Machine-learning estimates, not calculations

crystal & symmetry & case & theory & remark & result \\
\hline
polar orthorhombic HfO2 & Pca21 & Mo-on-Hf substitution next to the O_i defect & estimated HSE06 & shallow levels aren't counted & thermodynamic charge transition level (-3/-5) from the valence band 5.38 eV \\
4H-SiC & - & Al on Si's site next to Zn on Si's site & ML-estimated HSE06 & - & association energy for Al_Si(0) + Zn_Si(0) → Al_Si–Zn_Si(0) 0.28 eV \\